Neural-network predictions for materials that may not exist (not first-principles results).

Task: estimate the ML-r2SCAN result for KP3 (R-3m).
Answer: electronic dielectric constant 5.06

Task: estimate the ML-r2SCAN+rVV10 with HSE06 band edges result for SiC(110) [F-43m] covered by TlBiTe2(10-14) [R-3m].
Answer: valence band offset ΔEv (positive if lower in the substrate) 1.15 eV